crystal & symmetry & case & method & median phonon scattering time for heat-carrying modes [ps] \\
\hline
SrHfBr6 & C2/m & at a temperature of 300 K & ML-r2SCAN+rVV10 & 5.4 \\